Surrogate-model predictions for materials that may not exist.

[ML-r2SCAN] Sr3Zn2Sn15Ir (P4/mnc): plasma frequency = 3.34 eV
[ML-r2SCAN] Zr5Ru6Al (Immm): plasma frequency = 3.87 eV